Properties predicted by machine learning for materials that may not exist (not calculations)

Calculations on tetragonal ZnRh₆Zr [P4/mmm] with ML-r2SCAN yield a Poisson ratio of 0.315.
Calculations on Y2Ni2Cu [Immm] with ML-r2SCAN yield a reflectance (550 nm) of 55.1 %.
With ML-r²SCAN+rVV10, we obtain for AcYSe3 [Pnma] (at 300 K) a median lifetime (heat carriers) of 7.4 ps.
With ML-r2SCAN, we obtain for rhombohedral Zn₇Mg₆ [R3̄m] a cohesive energy of 1.70 eV/atom.
With ML-r2SCAN, we obtain for orthorhombic RhNiSb₂ [Pmc2₁] a resistivity times mean free path along best axis of 13.0 ×10⁻¹⁶ Ω m².
Calculations on tetragonal Ag₈Mg₄Co [I4/mmm] with ML-r2SCAN yield a sunlight absorbed by an opaque piece of 21.8 %.
Calculations on trigonal Mg₄GeO₅ [P3] with ML-r²SCAN+rVV10 yield a density of 3.79 g/cm³.
Calculations on cubic Zn₃NiSe₄ [P4̄3m] with ML-r2SCAN yield a largest longitudinal d of 1.5 pC/N.
With ML-r²SCAN shifted to the HSE06 gap, we obtain for triclinic Ga₂MgSe₂O₂ [P1] an onset of direct absorption at 1 per μm of 3.11 eV.
With ML-r²SCAN with HSE06 band edges, we obtain for the silicon(111)–PdSn₄ interface (remark: this method failed a lab check) a hole barrier of 0.43 eV.
Calculations on K3LaSc2Se6 [C2/m] with ML-r²SCAN+rVV10 shifted to the HSE06 gap yield an efficiency of an ideal solar cell 0.5 μm thick by direct absorption of 2.6 %.
Calculations on orthorhombic Nb₉As₁₄S₃₆ [Pbcm] with ML-r²SCAN+rVV10 yield a volume of 21.6 Å³ per atom.